ML-r2SCAN gives La2Ru2Al (space group Cmce, no. 64) an elastic tensor component C13 of 73 GPa. ML-r2SCAN predicts that ScPd4Y (space group Cmmm, no. 65) has an elastic tensor component C13 of 102 GPa.